# A fitted model's guesses (not first-principles results)

ML-r2SCAN run on ordered KSn0.5Ge0.5Br3 (#146) finished: r2SCAN electronic dielectric constant = 4.25
ML-r2SCAN run on AlP3O6N2 (C2) finished: high-frequency dielectric constant = 2.70
ML-HSE06 run on RhNbO4 (#113) finished: high-frequency dielectric constant = 6.70
ML-r2SCAN run on C13H14N2O (#8) finished: r2SCAN electronic dielectric constant = 2.85
ML-r2SCAN run on Ho2NbO4(PO4) (#4) finished: r2SCAN electronic dielectric constant = 3.79
ML-r2SCAN run on ordered CuAlTe0.5Se1.5 (#5) finished: high-frequency dielectric constant = 7.42
ML-r2SCAN run on BaBiMgF7 (P21/c) finished: high-frequency dielectric constant = 2.57
ML-HSE06, on the structure from r2SCAN+U run on W2NiCoO6 (#2) finished: high-frequency dielectric constant = 6.08
ML-HSE06 run on silver tetrathioarsenate (#31) finished: high-frequency dielectric constant = 6.30
ML-r2SCAN run on GdS2 (P21/c) finished: high-frequency dielectric constant = 9.0
ML-r2SCAN and HSE06 run on Sr2FeRuO6 (#1) finished: high-frequency dielectric constant = 6.08
ML-HSE06 run on BeZn3Cd2Si6As12 (#8) finished: high-frequency dielectric constant = 10.4
ML-HSE06 run on BaTiOF4 (#29) finished: high-frequency dielectric constant = 2.76
ML-HSE06 run on Pt2PdS6 (#12) finished: high-frequency dielectric constant = 11.9
ML-r2SCANh run on Ba3NaTaTl2S7 (#72) finished: high-frequency dielectric constant = 4.95
ML-HSE06 run on EuZr3Sn2F18 (P-1) finished: high-frequency dielectric constant = 2.54
ML-r2SCAN and HSE06 run on BaRu2Hf5F22 (Fmmm) finished: high-frequency dielectric constant = 2.64
ML-r2SCAN run on Zn4TeS3 (I-42m) finished: high-frequency dielectric constant = 6.07
ML-HSE06 run on Cs3TeO4Cl (#215) finished: high-frequency dielectric constant = 2.37
ML-HSE06 run on NaDyHg3Se3S2 (#19) finished: high-frequency dielectric constant = 6.69
ML-HSE06 run on Cs2AuIF8 (Immm) finished: high-frequency dielectric constant = 2.36
ML-HSE06 run on AgScV2Te4 (#53) finished: high-frequency dielectric constant = 10.7
ML-r2SCAN run on KAgTa2O6 (#155) finished: high-frequency dielectric constant = 5.30
ML-r2SCAN run on H2Tm2B2TeO10 (P21/c) finished: high-frequency dielectric constant = 3.41